Estimates, from a fitted model

compound | ML-estimated heat of formation [eV per atom]
Li5La2FeO7: -2.63
LiZn2S2: -1.10
NaBrO2F2: -1.10
LaMg12: -0.06
NaLiTbH5: -0.50
ZrY2: -0.06
CsAs2H2ClO7: -1.34
CIP: 0.63
Eu4SiSnTe7S2: -1.24
LiTbO2: -3.20
F7PtRb3 (space group P4/mbm): -2.42
NaTb(WO4)2: -2.68
Zn2In2O5: -1.84
CaTiSeO6: -2.31
Te0.2Se0.8: -0.01
Ni3Cl4: -0.85
Ni2CO4: -1.42
LiEuF4: -3.86
Li2ZnO2: -1.98
Rb3Nb3Si2Te3O22: -2.24
Mg2MoAl12Ir2: -0.41
Al4La: -0.39
CaSb (space group Pbca): -1.01
AlAu: -0.41
BaF: -3.05
Cs4LiLaBr6Cl2: -2.22
V3O (space group Fm-3m): -1.08
FeGaNi2: -0.26
MgSeO3: -1.89
SrNa4SO6: -2.24
HClO3 (space group P2_12_12_1): -0.29
Rb3Nb5O14: -2.78